Values estimated by a neural network for materials that may not exist (not calculations):

When Bi$_3$Mg$_6$As [P$\bar{3}$m1] is calculated with ML-HSE, the predicted VBM–CBM gap is 0.45 eV.

When V$_4$Mg$_4$O$_{11}$ [C2] is calculated with ML-HSE, the predicted VBM–CBM gap is 2.17 eV.

We ran ML-HSE on CsVP$_2$O$_8$ [C2/m] and found that its predicted VBM–CBM gap is 2.65 eV.

We ran ML-HSE on monoclinic C₁₃H₉AgN₄O₃ [Cc, #9] and found that its predicted VBM–CBM gap is 3.13 eV.

We ran ML-HSE on Ga$_3$B$_3$Se$_8$ [C2] and found that its predicted VBM–CBM gap is 2.32 eV.

We ran ML-HSE on CaLuScTe2Rh2O4 [P-4m2] and found that its predicted VBM–CBM gap is 0.00 eV.

We ran ML-HSE on In$_2$Mg$_4$Si$_3$As$_4$N$_4$ [Pcca] and found that its predicted VBM–CBM gap is 1.20 eV.

When SnGaSe [R$\bar{3}$m] is calculated with ML-HSE, the predicted VBM–CBM gap is 0.04 eV.

We ran ML-HSE on IrPdCsO$_6$ [R$\bar{3}$m] and found that its predicted VBM–CBM gap is 1.05 eV.

We ran ML-HSE on Sc$_{31}$InO$_{64}$ [Cm] and found that its predicted VBM–CBM gap is 5.22 eV.

When TiAlAcCaO$_6$ [P4/nmm] is calculated with ML-HSE, the predicted VBM–CBM gap is 4.42 eV.

When Rh2(TeO3)3 [P63/m] is calculated with ML-HSE, the predicted VBM–CBM gap is 3.09 eV.

When TiPdO$_2$ [Immm] is calculated with ML-HSE, the predicted VBM–CBM gap is 0.00 eV.

We ran ML-DD-r2SCANH with spin-orbit coupling on BaGe3Se4 [Pm] and found that its predicted VBM–CBM gap is 1.30 eV.

When V$_3$ScBa$_2$O$_{11}$ [P2$_1$/c] is calculated with ML-GW (G0W0@r2SCAN), the predicted VBM–CBM gap is 5.62 eV.

We ran ML-DD-r2SCANH with spin-orbit coupling on FeIn$_3$P$_4$ [I$\bar{4}$2m] and found that its predicted VBM–CBM gap is 1.11 eV.